Task: estimate the ML model of a learned potential result for amorphous TaSiO$_x$N$_y$ (Ta:Si = 52:48, O:N = 61:39).
Answer: density 5.5 g/cm³

Q: What does ML-DFT (r2SCAN) give for Ti$_6$CrSn (#200)?
A: The energy of formation is -0.1 eV per atom.

Q: What does ML-DFT (r2SCAN) give for amorphous Te71In20Zr9 oxide (remark: a learned potential made the glass)?
A: The static dielectric constant is 19.

Task: estimate the ML-r²SCAN with HSE06 band edges result for the Er$_5$Ga$_3$/diamond (111) interface (remark: this method failed a lab check; 4f levels left out).
Answer: electron barrier 4.0 eV

Task: estimate the ML-DFT (r2SCAN) result for paired Ga-on-Zr and Zr-on-Ga antisites in Zr$_{21}$Ga$_7$NiGe$_3$C$_7$ (#221) (charge: 0).
Answer: energy to exchange two nearby atoms 2.5 eV

Q: What does ML-r²SCAN+rVV10 with HSE06 band edges give for TaB$_2$ (0001) on top of GaGeTe (0001) (remark: this method failed a lab check)?
A: The electron barrier is 0.5 eV.

Q: What does ML-DFT (r2SCAN) give for TiNi$_3$Ge$_2$ (#191)?
A: The shear modulus is 77 GPa.

Task: estimate the ML-r²SCAN+rVV10 with HSE06 band edges result for a Zn (0001) contact to monolayer InSe (remark: this method failed a lab check).
Answer: electron barrier 0.2 eV

Task: estimate the ML-r²SCAN+rVV10 with HSE06 band edges result for a TiSe$_2$ contact to monolayer MoSe$_2$ (remark: this method failed a lab check).
Answer: electron barrier 1.5 eV

Q: What does ML-r²SCAN with HSE06 band edges give for the PdSn/CdZnTe$_2$ (001) interface (remark: this method failed a lab check)?
A: The electron barrier is 0.7 eV.

Task: estimate the ML-r²SCAN+rVV10 result for a TiN (100) contact to monolayer WSSe (S side down).
Answer: unrelaxed work of separation 0.7 J/m²

Q: What does ML-r²SCAN+U+rVV10 give for CuIrO$_3$ (#65)?
A: The estimated band gap is 0.0 eV.

Task: estimate the ML-HSE06+SOC result for GaSb/Zn0.6875Cd0.3125S0.125Se0.625Te0.25 on InP(001) (remark: this method failed a lab check).
Answer: hole barrier from the first layer into the second 1.4 eV

Q: What does ML-DFT (r2SCAN) give for the La$_4$Rh$_3$/AlGaN$_2$ (0001) interface?
A: The interface energy is 0.7 J/m².

Q: What does ML-r²SCAN, quasi-harmonic to first order give for Y$_3$CuTe$_5$ (#63)?
A: The mean linear thermal expansion at 300 K by r2SCAN is 14 10⁻⁶/K.

Task: estimate the ML-DFT (r2SCAN) result for La$_8$LuSc$_5$Rh$_2$O$_{24}$ (#2).
Answer: static permittivity 26

Q: What does ML-r²SCAN+rVV10 with HSE06 band edges give for the SiO$_2$ (100) (P4$_1$2$_1$2)/AgAlS$_2$ (110) heterojunction?
A: The valence offset (film less substrate) is -2.7 eV.

Q: What does ML-r²SCAN+rVV10 with HSE06 band edges give for the PtP$_2$ (110)/Cu$_2$O (111) heterojunction?
A: The valence offset (film less substrate) is 0.2 eV.

Q: What does ML-DFT (r2SCAN) give for YCu$_{11}$Zn (#12)?
A: The plasma frequency is 5.3 eV.

Q: What does ML-r²SCAN+rVV10 with HSE06 band edges give for Fm-3m Ag(100) on P41212 TeO2(101) (remark: this method failed a lab check)?
A: The electron barrier is 1.3 eV.

Q: What does ML-r²SCAN+U give for NiSc2O4 (Ibam) (remark: without LO-TO splitting)?
A: The top optical phonon is 687 cm⁻¹.

Q: What does ML-HSE06+SOC give for In0.6875Ga0.3125As/Cd0.8125Mg0.1875Se on InP(001) (remark: this method failed a lab check)?
A: The electron barrier from the first layer into the second is 0.3 eV.

Task: estimate the ML model of the study of adsorption in HSE06+D4 (starting from r²SCAN's structures) result for the (001) surface of TiCo7Si3Ni5 (C2/m).
Answer: adsorption energy of CH3 by HSE06+D4 0.2 eV

Q: What does ML-DFT (r2SCAN) give for amorphous Se46Ag17Si37 (remark: a learned potential made the glass)?
A: The static dielectric constant is 13.